Values estimated by a neural network (not calculations):

When a (102) slab of AgAl5Te8 (space group No. 111) is calculated with ML-r²SCAN+rVV10, the estimated energy gap at the surface is 0.94 eV.